C4H20FeN2O10S2 [P-1] by ML-r2SCAN+U+rVV10 => mean electron mass 11.3 m_e
ScMnGeO5 [P21] by ML-r2SCAN+U => mean electron mass 3.3 m_e
BaCa3Se4 [P4/mmm] by ML-r2SCAN+rVV10 => mean electron mass 0.44 m_e
InLi$_2$Na$_3$S$_{10}$U$_3$ [P$\bar{1}$, no. 2] by ML-DFT (r2SCAN) => mean electron mass 6.7 m_e
F$_7$PaTl$_2$ [C2/c, no. 15] by ML-DFT (r2SCAN) => mean electron mass 30 m_e
DyI2Cl [C2/m] by ML-r2SCAN+rVV10 => mean electron mass 1.14 m_e
PbLa2Br8 [C2/m] by ML-r2SCAN+rVV10 => mean electron mass 4.1 m_e
Ba$_6$O$_{21}$Pb$_3$Ti$_3$W [P2$_1$/c, no. 14] by ML-r2SCAN, without spin-orbit coupling, over all directions => mean electron mass 0.53 m_e
CaGeMgN$_2$ [Cmc2$_1$, no. 36] by ML-DFT (r2SCAN) => mean electron mass 0.46 m_e
AsKO$_3$ [P1, no. 1] by ML-DFT (r2SCAN) => mean electron mass 0.65 m_e
CeNa$_2$Rb$_2$Se$_4$ [C2/m, no. 12] by ML-r2SCAN+rVV10 => mean electron mass 36 m_e
C$_{12}$H$_{14}$N$_2$O$_2$S$_4$ [P2$_1$/c, no. 14] by ML-r2SCAN+rVV10 => mean electron mass 4.4 m_e